Formula  Symmetry  Method  Distance to the next conduction band of its spin [eV]
TiReO4  No. 102  ML-r2SCAN+U  0.1
ZnCoCl4  C2221  ML-r2SCAN+U+rVV10  0.0